These calculated values have been blurred a little, so none is exact.

The table lists the approximate HSE06 hybrid DFT association energy for neutral defects (> 0 is attractive) for a Cu–Se defect pair (Cu(Ga)–Se(As)) in GaAs as about 1.8 eV.
The approximate r2SCAN meta-GGA functional places the change in the band discontinuities (Si₀.₇₅Ge₀.₂₅ minus silicon) for an interstitial O atom at the Si₀.₇₅Ge₀.₂₅-on-Si(110) interface (1.19 x 10^14 cm^-2) (remark: the alloy is an ordered stand-in) at about -0.02 eV.
Question: For the AlGaN (50% Al)/AlGaN (31.25% Al) interface on GaN(0001) (remark: this method failed a lab check: barrier for holes), what is the ΔE_v (Al₀.₅Ga₀.₅N relative to Al₀.₃₁₂₅Ga₀.₆₈₇₅N) in approximate HSE06+SOC? Answer: -0.03 eV.
In this work, the ΔE_c (AgScO₂ relative to ZnO) for a rhombohedral AgScO₂(0001)/hexagonal ZnO(0001)A heterostructure at the approximate r²SCAN+rVV10 with HSE06 band edges level is about 1.43 eV.
Question: For Bi substituting for N at the In₀.₂₅Ga₀.₇₅N/GaN(0001) heterointerface (2.85 x 10^14 cm^-2), what is the dopant energy on the N sublattice deep inside GaN, relative to the primary interface site in approximate r2SCAN meta-GGA? Answer: 0.64 eV.
Within the approximate HSE06 hybrid DFT approximation, the transition level ε(+/2+) measured down from the CBM for C on O's site next to Sc on Hf's site in HfZrO4 (Pc, an ordered alloy) takes the value 2.5 eV.
For a-Ti₀.₅₀Ge₀.₅₀/Ge contact sample 2 with interstitial C in the film (site 1, neighbors: 3 Ti, 1 Ge), the electron SBH shift at the approximate HSE06+SOC level of theory is 0.08 eV.
For S_Ge or S_Si at the Si₀.₇₅Ge₀.₂₅/Si(001) interface (1.69 x 10^14 cm^-2) (remark: the alloy is an ordered stand-in), the approximate HSE06 hybrid DFT segregation energy from bulk Si₀.₇₅Ge₀.₂₅ is about 0.04 eV.
For the highest transition-state energy among solute hops of Se migration by the vacancy mechanism in ZnS (F-43m, zinc-blende, on S's site, paired with a vacancy of S, charge +2), approximate HSE06 hybrid DFT yields 1.82 eV.
